* monoclinic Be<sub>2</sub>Ge<sub>2</sub>AsP<sub>3</sub> [Pc, no. 7], (10-1) surface: ML-r2SCAN surface energy per unit area 1.1 J m-2
* RuB<sub>2</sub> (110)–Pd (001) interface: ML-r2SCAN+rVV10 (remark: this method failed a lab check) work of separation W<sub>sep</sub> 4.2 J m-2
* amorphous Si53Zr33Ni14 oxide: ML-r2SCAN (remark: a learned potential made the glass) zero-frequency dielectric constant 9
* PdGe on BAs(001): ML-r2SCAN with HSE06 band edges (remark: this method failed a lab check) φ<sub>Bn</sub> 1.4 eV